1. Dy6H18FeHgN4O5Sb2 (P-1): ML-r2SCAN+rVV10 (remark: 4f levels left out) predicted least direct gap 1.31 eV
2. Rb3Ta2NBr10 (I4/mmm, No. 139): ML-r2SCAN+rVV10 predicted least direct gap 2.10 eV
3. Ce3CH5 (P-1, No. 2): ML-r2SCAN+U predicted least direct gap 0.51 eV
4. AgHgGe2BTe5 (C222, No. 21): ML-SCAN predicted least direct gap 0.58 eV
5. LiCu4B9P12N9I5 (P1, No. 1): ML-HSE06 hybrid DFT predicted least direct gap 1.82 eV
6. TlTa3O6(SeO3)2 (P63, No. 173): ML-r2SCAN meta-GGA predicted least direct gap 3.68 eV
7. P6O13 (P21/m, No. 11): ML-HSE06 hybrid DFT predicted least direct gap 6.11 eV
8. YScSe3 (R3m, No. 160): ML-r2SCAN meta-GGA predicted least direct gap 2.13 eV